Compound	Space group	Case	Theory	Remark	Result
Ru	P6/mmm, hexagonal	dilute solid solution of copper	ML-r²SCAN	-	dissolution energy from the elemental solute 0.84 eV
AgIrAs	P63/mmc	-	ML-r²SCAN	-	electrical resistivity at 300 K 35.9 μΩ·cm
Hg₀.₀₆₂₅Zn₀.₉₃₇₅S₀.₈₇₅Se₀.₁₂₅/ZnMgS (Zn fraction 0.4375) interface (substrate: Cd₀.₄₃₇₅Mg₀.₅₆₂₅Te(110))	-	-	ML-HSE06 with spin–orbit coupling	this method failed a lab check	CBO (second layer relative to the first layer) 0.64 eV
MgIn₂SiAs₄	I4̄2m, tetragonal	Tm dopant on a Mg site	ML-r2SCAN with HSE06 band edges	further charges may be stable; 4f levels left out	(+/0) defect level above the top of the valence band 1.40 eV